Estimated by a model fitted to DFT

At the ML-HSE06 level, a nearest-neighbor pair of a Co interstitial and As replacing a C atom in 4H-SiC shows a binding energy (positive if they attract) (As_C(+1) + Co_i(+1) → As_C–Co_i(+2)) of -0.42 eV.
According to ML-HSE06, Nb on Hf's site next to Ta on Hf's site in monoclinic HfO2 has an energy lowering upon pairing, Nb_Hf(+1) + Ta_Hf(+1) → Nb_Hf–Ta_Hf(+2) of -0.15 eV.
At the ML-predicted HSE06 level, F occupying one O site and Ge on the Zn sublattice on neighbouring sites in wurtzite ZnO (remark: shallow levels aren't counted) shows a charge transition level (+3/+1) below the conduction band minimum of 1.01 eV.
According to ML-estimated HSE06, a vacancy of Ge next to interstitial Fe in diamond-cubic Ge in Fd-3m has a stabilization energy of the pair in v_Ge(-2) + Fe_i(+1) → v_Ge–Fe_i(-1) of 1.79 eV.
At the ML-predicted HSE06 level, Cr migration by the interstitial mechanism in BeO in P63mc (wurtzite, charge 0) shows a long-range migration barrier of 1.19 eV.
At the ML-predicted HSE06 level, Nb replacing a Si atom beside Mg replacing a Si atom in β-Si3N4 (remark: shallow levels aren't counted) shows a 0/-1 thermodynamic level (from VBM) of 0.84 eV.
According to estimated HSE06, Ag in place of one Zr atom paired with an In_Zr substitution in monoclinic ZrO2 has a binding energy associated with Ag_Zr(0) + In_Zr(-1) → Ag_Zr–In_Zr(-1) of 0.54 eV.
According to ML-estimated HSE06, interstitial Cu next to interstitial H in rutile SnO2 has a binding energy for Cu_i(+1) + H_i(+1) + 2 e⁻ → Cu_i–H_i(0) of 0.01 eV.